## amorphous tungsten-silicon-tellurium-selenium (11 at.% W, 16 at.% Si, 53 at.% Te and 20 at.% Se)
ML-r²SCAN+rVV10 results
remark: a learned potential made the glass
average distance between bonded atoms: 2.553 Å

## orthorhombic GaMn6O16V [Fmmm, No. 69]
ML-r²SCAN+U results
density ρ: 5.24 g/cc